Estimated by a model fitted to DFT

## polar orthorhombic HfO2, vacancy on the Hf site paired with a Ni interstitial
ML-estimated HSE06 results
association energy for v_Hf(-4) + Ni_i(-1) → v_Hf–Ni_i(-5): 0.92 eV

## wurtzite ZnO (space group P63mc), Re occupying one Zn site next to one Cu atom in place of a host Zn atom
surrogate HSE06 results
remark: shallow levels aren't counted
+2/+1 transition level relative to the CBM (downward): 0.72 eV

## tetragonal SrTiO3, 1NN complex of substitutional Al on the Ti site with La substituting for Ti
ML-HSE06 results
binding energy for all-neutral constituents: 0.8 eV

## β-Si3N4, Al on Si's site next to I on N's site
ML-predicted HSE06 results
binding energy (positive if they attract) (Al_Si(-1) + I_N(+2) → Al_Si–I_N(+1)): 1.67 eV

## BAs, Ge_i(+2), zinc-blende
ML-predicted HSE06 results
hopping barrier for long-range diffusion: 2.03 eV

## ceria (CeO2) (space group Fm-3m), substitutional Ca on the Ce sublattice next to a missing Ce atom
estimated HSE06 results
binding energy of the 0 complex: 1.13 eV

## silicon, complex of Cr substituting for Si and P at a site normally held by Si at nearest-neighbour separation
ML-predicted HSE06 results
energy gain upon Cr_Si(0) + P_Si(+1) → Cr_Si–P_Si(+1): 0.49 eV

## corundum (Al2O3), Ta on the Al sublattice next to an extra O atom between lattice sites
ML-estimated HSE06 results
energy released by the reaction Ta_Al(+2) + O_i(+1) → Ta_Al–O_i(+3): -0.74 eV

## 2H-WS2 (space group P63/mmc), nearest-neighbour pair of a single W vacancy and a single Te atom replacing S
surrogate HSE06 results
remark: shallow levels aren't counted
transition level below conduction band (0/-1): 1.15 eV

## CuAu-I ordered InGaAs2, complex of Lu substituting for Ga and a C_i interstitial, an ordered alloy
ML-predicted HSE06 results
remark: shallow levels aren't counted
E_C − ε(+2/+1): 0.39 eV

## zinc-blende SiGe (space group F-43m), complex of Ag occupying one Si site and C at an interstitial site at nearest-neighbour separation, an ordered alloy
ML-estimated HSE06 results
binding energy (positive if they attract) (Ag_Si(0) + C_i(+1) → Ag_Si–C_i(+1)): 0.86 eV

## Cu2O (space group Pn-3m), P migration by the interstitial mechanism, cuprite, charge +5
estimated HSE06 results
activation energy for migration: 1.71 eV

## zinc-blende ZnTe, substitutional P on the Zn site immediately neighbouring Sr at a site normally held by Zn
estimated HSE06 results
binding energy of the +1 complex: 0.36 eV

## wurtzite AlN (space group P63mc), Ag on the Al sublattice immediately neighbouring Si at a site normally held by N
estimated HSE06 results
energy lowering upon pairing, Ag_Al(0) + Si_N(+2) → Ag_Al–Si_N(+2): 4.5 eV

## TiO2 (space group P42/mnm), Mn migration by the interstitial mechanism, rutile, charge 0
ML-estimated r2SCAN results
energy barrier for diffusion (excluding formation): 0.81 eV

## InGaZnO4 (space group P2/m), Sc_Zn substitution paired with a missing indium atom, an ordered alloy
surrogate HSE06 results
neutral-state association energy: 1.91 eV

## zinc-blende GaAs, substitutional Fe on the Ga sublattice diffusing with a Ga vacancy [-3]
ML-r2SCAN results
migration barrier: 1.96 eV

## SiO2 (space group P3221), Bi migration by the interstitial mechanism, α-quartz, charge 0
estimated r2SCAN results
migration energy: 0.57 eV

## rhombohedral LaAlO3, N at a site normally held by O immediately neighbouring a single Cu atom replacing Al
surrogate HSE06 results
remark: shallow levels aren't counted
transition level below conduction band (+5/+4): 5.24 eV

## CaF2 (space group Fm-3m), molybdenum atom occupying a calcium site next to a lithium atom at an interstitial site
estimated HSE06 results
remark: shallow levels aren't counted
ε(0/-1) referenced to the valence band edge: 8.39 eV

## rutile GeO2, complex of a single Li interstitial and Fe at an interstitial site at nearest-neighbour separation
ML-estimated HSE06 results
remark: shallow levels aren't counted
transition level for +2/+1 relative to the VBM: 3 eV

## bulk 2H-MoS2, sodium on the molybdenum site next to a Ni_i interstitial
estimated HSE06 results
E_B (neutral): 1.97 eV

## wurtzite GaN, 1NN complex of S substituting for N with the Sb-on-Ga substitution
surrogate HSE06 results
neutral complex dissociation energy: -0.67 eV

## β-Ga2O3, Mn_Ga substitutional defect and an extra F atom between lattice sites on neighbouring sites
surrogate HSE06 results
binding energy (positive if they attract) (Mn_Ga(+1) + F_i(-1) → Mn_Ga–F_i(0)): 0.85 eV